Compound  Symmetry  Theory  Result
Sc12Co6H  Im-3  ML-DFT (r2SCAN)  ω_p 1.45 eV
La8ZrAl2Co  Cm  ML-DFT (r2SCAN)  ω_p 1.92 eV
Ca2MgZn2  No. 15  ML-DFT (r2SCAN)  ω_p 4.05 eV
Ni5CuZn4  P4/mmm  ML-DFT (r2SCAN)  ω_p 5.47 eV
Sc2Ag8Zn  No. 71  ML-DFT (r2SCAN)  ω_p 4.14 eV
Ti3PdAl4  No. 123  ML-DFT (r2SCAN)  ω_p 3.85 eV
MgCrPdCu  No. 216  ML-DFT (r2SCAN)  ω_p 5.13 eV
Ti2NiB  No. 166  ML-DFT (r2SCAN)  ω_p 3.21 eV
CaLaRh2Al  No. 44  ML-DFT (r2SCAN)  ω_p 3.82 eV
BaSrIn2Sn4  Amm2  ML-DFT (r2SCAN)  ω_p 3.86 eV
La8CoRhPd2  P2/m  ML-DFT (r2SCAN)  ω_p 2.34 eV
Sc3Ta2NbGe2  I4/mmm  ML-DFT (r2SCAN)  ω_p 3.39 eV
Y4OsCu  No. 97  ML-DFT (r2SCAN)  ω_p 2.36 eV
La6Mn2In6NiAg3  Cmc21  ML-DFT (r2SCAN)  ω_p 1.69 eV
Ca6Ni6Ag2Ir5  Imma  ML-DFT (r2SCAN)  ω_p 2.84 eV
MgNi5Ge  No. 123  ML-DFT (r2SCAN)  ω_p 3.92 eV
Hf6Rh7Al16  Fm-3m  ML-DFT (r2SCAN)  ω_p 2.48 eV
Ti2V6GaCu3  No. 139  ML-DFT (r2SCAN)  ω_p 2.44 eV
Co3SiAl4  No. 123  ML-DFT (r2SCAN)  ω_p 4.28 eV
Hf3Sc3Al8InCo2  No. 71  ML-DFT (r2SCAN)  ω_p 2.38 eV
Ca11Ga2Sn2Ge2Pd  No. 111  ML-DFT (r2SCAN)  ω_p 1.66 eV
Ni9Al2Si  P4/mmm  ML-DFT (r2SCAN)  ω_p 3.14 eV
AuIrZn2  No. 123  ML-DFT (r2SCAN)  ω_p 6.05 eV
Ba3CaF2  No. 8  ML-DFT (r2SCAN)  ω_p 1.31 eV
YHf8Mn12Ni3  No. 166  ML-DFT (r2SCAN)  ω_p 2.04 eV
MgZr3Zn3Fe2Au  C2  ML-DFT (r2SCAN)  ω_p 2.10 eV
Ni2CoAl  I4/mmm  ML-DFT (r2SCAN)  Drude plasma frequency calculated with r2SCAN 5.64 eV
Ti6Ga10N2O11  No. 71  ML-DFT (r2SCAN)  ω_p 3.22 eV
Pd3CoTe8  No. 12  ML-r2SCAN+rVV10  ω_p 4.12 eV
Nb2HfN  No. 194  ML-r2SCAN, from the Fermi surface  directionally averaged Drude plasma energy 4.19 eV
Bi2Ta6O19  No. 63  ML-DFT (r2SCAN)  ω_p 1.34 eV
Hf5Ti5Si6  No. 38  ML-DFT (r2SCAN)  ω_p 2.57 eV